A fitted model's guesses:

We ran ML-r²SCAN with HSE06's shift on a-K$_2$O–B$_2$O$_3$–BaO (47.8 mol% K$_2$O, 29.2 mol% B$_2$O$_3$, 23 mol% BaO) (remark: a learned potential made the glass; this method failed a lab check) and found that its estimated E$_g$ (Tauc) is 4.59 eV.

When triclinic Li$_{15}$W$_4$O$_{20}$ in #2 is calculated with ML-r²SCAN+U, the modulus of rigidity (G) is 51 GPa.

We ran ML-r²SCAN+rVV10 on trigonal CsRb$_2$Sb$_2$Br$_9$ in #164 and found that its estimated bandgap energy is 1.87 eV.

We ran ML-r²SCAN+rVV10 on a neutral Cd vacancy defect (Vac$_{\mathrm{Cd}}$) in monoclinic Mg$_5$CdS$_6$ in #12 (Cd-rich) and found that its ΔE$_f$ is 3.47 eV.